Rough figures, taken from calculations and perturbed at random.

Result for the Hᵢ–B_Si complex in beta-trisilicon tetranitride (P6₃/m, hexagonal), approximate HSE06 level, metastable E(0/1-) - E_VBM: about 4.9 eV.
The predicted interfacial segregation energy relative to bulk GaAs for cadmium sitting on gallium or indium sites where the In₀.₂₅Ga₀.₇₅As layer meets the underlying GaAs(001) (at a coverage of 0.78 × 10¹⁴ atoms cm⁻²), using approximate r2SCAN, is about -0.2 eV.
According to approximate r2SCAN, the site-energy difference ΔE (In₀.₂₅Ga₀.₇₅N interior − GaN interior) for bismuth substituted for nitrogen at the interface of In₀.₂₅Ga₀.₇₅N grown on GaN(0001) (at a coverage of 2.85 × 10¹⁴ atoms cm⁻²) equals about -0.55 eV.
Note that the approximate r2SCAN 3D migration barrier for Sb migration by the interstitial mechanism in Cu2O (Pn-3m, cuprite, charge +1) (remark: The lowest form's or the saddle's largest moves, in the smaller cell and then in HSE06, add up to over 0.8 Å, so HSE06's value is less sure; In HSE06, in the smaller cell, the end of a hop relaxed to below the form that HSE06's barrier counts from, so that barrier may be too low by about 0.2 eV) is about 0.4 eV.
We consider the Oᵢ–Ge_Si complex in β-trisilicon tetranitride (P6₃/m, hexagonal), for which the approximate HSE06 pair binding energy (positive if bound) for neutral pair from neutral constituents is about 0.18 eV.
If you need the valence-band offset (bottom layer minus the top layer) for an In2Se3-oct/MoTe₂ heterobilayer (remark: unreliable, as it has next to no gap; this method failed a lab check: barrier for holes), approximate r²SCAN+rVV10 with HSE06 band edges gives 1.70 eV.
With approximate HSE06, the E(0/1-) - E_VBM for Li on Ga's site next to Zn on Ga's site in beta-Ga2O3 (C2/m) is 1.2 eV.
The predicted n-type Schottky barrier for Pd(001) bonded to Sr-terminated SrHfO₃(101), using approximate r²SCAN+rVV10 with HSE06 band edges, is 2.94 eV.
Based on approximate r2SCAN, the vacancy formation energy for vacancy-assisted diffusion of substitutional Ti on Ir sites in iridium is estimated at about 1.88 eV.
In approximate r²SCAN+rVV10 with HSE06 band edges, the valence-band offset (bottom layer minus the top layer) associated with a CdBr₂/HfS₂ heterobilayer (remark: this method failed a lab check: barrier for holes) is 1.21 eV.
Using approximate HSE06, we find that the pair binding energy (positive if bound) for Be_Ga (q = -1) + Ca_Ga (q = -1) → (Be_Ga-Ca_Ga) (q = -2) for the Ca_Ga–Be_Ga complex in monoclinic gallium sesquioxide is 0.10 eV.
